Estimates from a network trained on simulations (not first-principles results)

[ML-r²SCAN] La3PdAg (space group P-1), (100) surface: work function = 2.8 eV
[ML-r²SCAN] lithium samarium telluride LiSmTe2 (space group R-3m, #166) (remark: without LO-TO splitting): highest zone-center phonon frequency = 209 cm⁻¹
[ML-HSE06] cesium vanadium selenide CsVSe2 (space group Fddd, #70): electronic permittivity = 4.9
[ML-r²SCAN with HSE06 band edges] I4NNbOW (space group P1, #1), Sb_O (remark: further charges may be stable): transition level above valence band (+1/0) = 0.5 eV
[ML-r²SCAN] copper zinc gallium telluride CuZn2GaTe4 (space group Pmn21, #31), (110) face: ionization potential = 5.0 eV
[ML-r²SCAN+rVV10] K8Li3NaP12S36 (space group I-4, #82): shear modulus = 7 GPa
[ML-r²SCAN+rVV10] amorphous Hf75Ni18Y7 oxide (remark: a learned potential made the glass): formation energy = -3.5 eV/atom
[ML-r²SCAN+rVV10] ordered Cd0.5Zn0.5S(21-31) surface (space group R3m, #160): ionization potential = 6.1 eV
[ML-r²SCAN+rVV10] Ra2GeS4 (space group Pnma), (010) surface, from the bulk band edges: ionization potential = 5.9 eV
[ML-r²SCAN+rVV10 with HSE06 band edges] Ca2N/ML ZrSe3 junction (remark: this method failed a lab check): electron barrier = 0.2 eV
[ML-r²SCAN] actinium scandium gallium oxide Ac3Sc6Ga5O17 (space group Cmme, #67), (Ga_Ac + Ac_Ga) defect complex, charge: 0: energy to exchange two nearby atoms = 3.7 eV
[ML-r²SCAN] Ca8Hf3O24Te4(010) surface (space group Cmmm, #65): ionization potential = 4.6 eV
[ML-HSE06] amorphous Ge20As19Te42Se19 (remark: a learned potential made the glass): predicted gap without tail states = 1.5 eV
[ML-LDA] intermetallic SrAu(10-1) surface (space group P21/m, #11): surface energy = 0.7 J/m²
[ML-r²SCAN with HSE06's shift] melt-quenched amorphous Ta0.7Y0.3Ox (remark: a learned potential made the glass; this method failed a lab check): predicted Tauc gap = 4.8 eV
[ML-HSE06 + SOC] AlGaAs (Al content 50%)–InAlP (In content 75%) heterointerface, strained to InP (110) (remark: this method failed a lab check): electron barrier from the first layer into the second = 0.0 eV
[ML-r²SCAN] beryllium niobium aluminum nitride Be2NbAlN4 (space group P-1, #2) (remark: without LO-TO splitting): highest zone-center phonon frequency = 890 cm⁻¹
[ML-r²SCAN+rVV10] P-3m1 SrZn2As2(10-11) on P42/mnm MgTa2O6(100) (remark: this method failed a lab check): work of separation = 0.5 J/m²
[ML-r²SCAN+D4] platinum bismuth sulfide Pt3Bi4S2 (space group P-3m1, #164): bulk modulus = 59 GPa
[ML-r²SCAN+rVV10 with HSE06 band edges] K (110) in contact with Ti-terminated PbTiO3 (100): electron barrier = 0.1 eV
[ML-r²SCAN+rVV10] melt-quenched amorphous Ta0.54Al0.3Zr0.16Ox (remark: a learned potential made the glass): density = 6.4 g/cm³
[ML-r²SCAN] K solute in Ag at 600 K: free energy of segregation to grain boundaries = -0.8 eV
[ML-r²SCAN+rVV10] amorphous Ta59Zr22Si19 oxide (remark: a learned potential made the glass): density = 6.2 g/cm³
[ML-r²SCAN+rVV10] yttrium tin bismuth telluride Y6Sn2BiTe3 (space group P-1, #2): formation energy = -1.3 eV per atom